Calculated results with some random noise added

[approximate DFT-HSE06] hafnium oxide (space group #29), Sr–vacancy defect pair (Sr_Hf–V_O) (remark: the host may rearrange around Sr_Hf–v_O(+2)): trap level E_t − E_v (2+/0) = 0.78 eV
[approximate DFT-HSE06] hexagonal germanium dioxide, oxygen divacancy (V_O–V_O) (remark: at or just beyond a band edge in HSE06): trap level E_t − E_v (1−/2−) = 5.9 eV
[approximate DFT-HSE06] monoclinic gallium oxide, Al–C defect pair (Al_Ga–C_O) (remark: Al_Ga–C_O(+4) has rearranged away from the named sites; Al_Ga–C_O(+2) has rearranged away from the named sites; the host may rearrange around Al_Ga–C_O(+2)): trap level E_t − E_v (4+/2+) = 2.38 eV